Neither calculated nor measured, every value below is a machine-learned model's estimate of what the named method would find. Some random noise has been added.

Applied to Ru substituting for Cd in the first coordination shell of one P atom in place of a host Te atom in CdTe (F-43m), ML-estimated HSE06 gives the defect-pair binding energy (all species neutral, positive for attraction) as 1.8 eV.
Density functional theory with ML-estimated r2SCAN+rVV10 puts the separation energy per unit area (after relaxation, impurity kept on the side that minimizes the energy) for Cu(001)/zircon-type HfSiO4(101) with 1.1e15 atoms/cm² of F between film and substrate (remark: this method failed a lab check: a work of adhesion's change between two substrates) at 1.49 J/m2.
What does ML-estimated HSE06 give for the pair binding energy of one Ru atom in an interstitial position and Re on the Si sublattice on neighbouring sites in silicon (remark: all defects neutral)? about 1.8 eV.
With ML-estimated HSE06, the pair binding energy (energy of the isolated neutral defects minus that of the neutral pair) for the nearest-neighbour pair of Br at a site normally held by O and an extra F atom between lattice sites in rutile GeO2 is 2.79 eV.
Evaluating the cluster binding energy (isolated neutral vacancy and dopants minus the neutral cluster) for a vacancy decorated with two Mg and two S on adjacent substitutional sites in germanium with ML-estimated HSE06 gives 6.5 eV.
Based on ML-estimated r2SCAN, the work of separation after relaxation for Cu(111) deposited over 12.2 C atoms per square nanometre on WSi2(001) (molybdenum disilicide structure) (remark: not checked against measurements) is estimated at 0.9 J/m².
